Machine-learning estimates, not calculations

Crystal; Method; Remark; Interface separation energy [J/m^2]
F-43m ZnSe(100) on a Fm-3m LiBr(100) substrate; ML-predicted r2SCAN+rVV10; -; 0.5
Pm-3m LaCd(111) on P63/mmc Ta2GaC(0001); ML-predicted r2SCAN+rVV10; -; 2.9
Pm-3m LaSn3(100) on an I4/mcm V5Si3(100) substrate; ML-predicted r2SCAN+rVV10; -; 3.3
Fm-3m ZrB12(110) on a C2/c Pd5B2(100) substrate; ML-predicted r2SCAN+rVV10; -; 3.2
Fm-3m KCl(110) on a Pnma CaTiO3(100) substrate; ML-predicted r2SCAN+rVV10; -; 0.5
R-3m MoB2(10-14) on a P63/mmc Ti3SiC2(0001) substrate; ML-predicted r2SCAN+rVV10; -; 4.8
Fd-3m LiZn(110) on a P-62m SrAs(10-10) substrate; ML-predicted r2SCAN+rVV10; this method failed a lab check: work of separation; 1.3
P-3m1 TiS2(0001) on a F-43m ScPdSb(110) substrate; ML-predicted r2SCAN+rVV10; -; 1.2